| formula | symmetry | functional | vt [km/s] |
|---|---|---|---|
| Zn4Ga3B3O13 | P-43n | ML-DFT (r2SCAN) | 3.58 |
| Th3Pt2 | R-3 | ML-DFT (r2SCAN) | 1.27 |
| LaIn10Sn3Au12 | P-421m | ML-DFT (r2SCAN) | 1.25 |
| CoIr4 | R-3m | ML-DFT (r2SCAN) | 3.21 |
| SrAu2BiAl | I-4m2 | ML-DFT (r2SCAN) | 1.39 |
| Ru7Zn | Fm-3m | ML-DFT (r2SCAN) | 3.66 |
| La2Ni4ZnGa3 | P-4m2 | ML-DFT (r2SCAN) | 1.50 |
| RbPt2S3 | R-3m | ML-DFT (r2SCAN) | 1.62 |
| Sc6AlN2S3 | C2/m | ML-DFT (r2SCAN) | 4.69 |
| Mg2Lu2Te5 | P-3m1 | ML-r2SCAN+rVV10 | 1.84 |
| AgZnPt4 | P4/mmm | ML-DFT (r2SCAN) | 1.91 |
| YFe3C | Pm-3m | ML-DFT (r2SCAN) | 3.00 |